{"compound": "Ba5MnTe6", "space_group": "C2/m, #12", "method": "ML-r2SCAN+rVV10", "me* [m_e]": 0.46}
{"compound": "WMoTe2Se2", "space_group": "P-3m1, #164", "method": "ML-r2SCAN+rVV10", "me* [m_e]": 0.56}
{"compound": "Dy3SbO3", "space_group": "C2/m, #12", "method": "ML-r2SCAN", "me* [m_e]": 2.60}
{"compound": "Tl2CuPdF6", "space_group": "I4/mmm, #139", "method": "ML-r2SCAN", "me* [m_e]": 2.06}
{"compound": "In2GeSe5", "space_group": "C222_1, #20", "method": "ML-r2SCAN+rVV10", "me* [m_e]": 0.220}
{"compound": "C19H24N4O2", "space_group": "P1", "method": "ML-r2SCAN+rVV10", "me* [m_e]": 7.4}
{"compound": "Gd3SbO4", "space_group": "P-3m1, #164", "method": "ML-r2SCAN", "me* [m_e]": 0.55}
{"compound": "NaInF4", "space_group": "P3_1, #144", "method": "ML-r2SCAN", "me* [m_e]": 0.57}
{"compound": "Sr10Mg2Fe3U5O30", "space_group": "P-1, #2", "method": "ML-r2SCAN+U", "me* [m_e]": 23.0}
{"compound": "RbVO2(SeO4)", "space_group": "P2_12_12_1, #19", "method": "ML-r2SCAN", "me* [m_e]": 3.9}
{"compound": "K3Ca2H7", "space_group": "I4/mmm, #139", "method": "ML-r2SCAN", "me* [m_e]": 0.88}
{"compound": "Sn2TcO6", "space_group": "Pbcn, #60", "method": "ML-r2SCAN", "me* [m_e]": 0.84}
{"compound": "Nb3O7F", "space_group": "Pnma, #62", "method": "ML-r2SCAN", "me* [m_e]": 0.83}
{"compound": "SrZn3(CO3)4", "space_group": "R32, #155", "method": "ML-r2SCAN", "me* [m_e]": 0.94}
{"compound": "RbCaIBr2", "space_group": "Pna21", "method": "ML-r2SCAN+rVV10", "me* [m_e]": 0.42}
{"compound": "Rb3GeTe3", "space_group": "C2/m", "method": "ML-r2SCAN+rVV10", "me* [m_e]": 0.58}
{"compound": "CsInCu2BrCl3", "space_group": "I222, #23", "method": "ML-r2SCAN+rVV10", "me* [m_e]": 0.86}
{"compound": "C26H24Br6N2O2Pt", "space_group": "P-1, #2", "method": "ML-r2SCAN+rVV10", "me* [m_e]": 5.2}
{"compound": "C12H19Si5Mg2", "space_group": "P-1", "method": "ML-r2SCAN+rVV10", "me* [m_e]": 1.34}
{"compound": "Ra2NpHoO6", "space_group": "Fm-3m, #225", "method": "ML-r2SCAN", "me* [m_e]": 21.7}
{"compound": "RbMgF3", "space_group": "R3c, #161", "method": "ML-r2SCAN", "me* [m_e]": 0.49}
{"compound": "Rb5AgO2(CO3)", "space_group": "Pmm2", "method": "ML-r2SCAN+rVV10", "me* [m_e]": 0.86}
{"compound": "CuS2O6F2", "space_group": "P-1", "method": "ML-r2SCAN+U", "me* [m_e]": 29}
{"compound": "LuNiO2", "space_group": "R-3m, #166", "method": "ML-r2SCAN+U", "me* [m_e]": 1.18}
{"compound": "Mn2ZnCdHg2O10", "space_group": "Pbcn, #60", "method": "ML-r2SCAN", "me* [m_e]": 2.27}
{"compound": "As2O2S", "space_group": "P2_1/m, #11", "method": "ML-r2SCAN+rVV10", "me* [m_e]": 0.83}
{"compound": "AgCuZnGeSe4", "space_group": "I-4, #82", "system": "carriers: electrons", "method": "ML-HSE06 with spin-orbit coupling where it matters, over all directions", "me* [m_e]": 0.092}
{"compound": "Sr2MgS3", "space_group": "Pnma, #62", "system": "carriers: both", "method": "ML-HSE06 with spin-orbit coupling where it matters, over all directions", "me* [m_e]": 0.49}
{"compound": "Ca5Cr3O12Cl", "space_group": "P6_3, #173", "method": "ML-r2SCAN+U", "me* [m_e]": 13.4}
{"compound": "LiAu(CO3)2", "space_group": "C2/c, #15", "method": "ML-r2SCAN", "me* [m_e]": 4.4}
{"compound": "La2P3N7", "space_group": "C2/c, #15", "method": "ML-r2SCAN", "me* [m_e]": 1.57}
{"compound": "RbPrSiSe4", "space_group": "P2_1, #4", "method": "ML-r2SCAN+rVV10", "me* [m_e]": 1.11}